compound & symmetry & system & theory & occupied surface-state level above the bulk VBM [eV] \\
\hline
ZnSiBr6 & R-3 & (11-20) surface & ML-r2SCAN+U & 0.253 \\
orthorhombic FeCrO4 & Cmcm, orthorhombic & (110) surface plane & ML-r2SCAN+U & 0.302 \\
tetragonal Sc4FeMo3O15 & I4mm, tetragonal & (110) surface plane & ML-r2SCAN+U & 0.322 \\
hexagonal Mn6SiO8 & P6_3mc, hexagonal & (10-10) surface plane & ML-r2SCAN & 0.371 \\
orthorhombic Cs2AgVS4 & Fddd, orthorhombic & (010) surface plane & ML-r2SCAN+rVV10 & 0.490 \\
monoclinic InV3O9 & C2/c, monoclinic & (10-1) surface plane & ML-r2SCAN & 0.77 \\
orthorhombic Ba5Y2O10 & C222_1, orthorhombic & (011) surface plane & ML-r2SCAN & 0.313 \\
monoclinic Ra3CaSb2O9 & P2_1, monoclinic & (101) surface plane & ML-r2SCAN & 0.280 \\
triclinic Ac3AlO6 & P-1, triclinic & (011) surface plane & ML-r2SCAN & 0.261 \\
PdTiF6 & R-3 & (0001) surface & ML-r2SCAN & 0.442 \\
Bi3InS6 & Cmc21 & (110) surface & ML-r2SCAN+rVV10 & 0.165 \\
orthorhombic SmAlO3 & Pna2_1, orthorhombic & (100) surface plane & ML-r2SCAN & 0.455 \\